Machine-learning estimates, not calculations

β-Ga2O3, complex of a Ga atom at an interstitial site and interstitial O by estimated HSE06 -> binding energy of the complex formed via Ga_i(+3) + O_i(-2) → Ga_i–O_i(+1) 3.6 eV
InGaZnO4 (space group P2/m), extra O atom between lattice sites next to Te substituting for O, an ordered alloy by surrogate HSE06 -> complex binding energy with E_F at the valence band's top 0.41 eV